Estimated by a model fitted to DFT

compound & method & remark & work of interfacial separation [J/m²] \\
\hline
R-3m PtCoO2(0001) on R-3m PdCoO2(0001) & estimated r2SCAN+rVV10 & - & 5.66 \\
F-43m InAs(110) on P2/c InNbO4(110) & estimated r2SCAN+rVV10 & - & 0.68 \\
LaB$_6$(111)/CsCuO(110) stack & estimated r2SCAN+rVV10 & this method failed a lab check: work of separation & 0.48 \\
NaCl(100)/Li$_2$Te(110) stack & estimated r2SCAN+rVV10 & - & 0.23 \\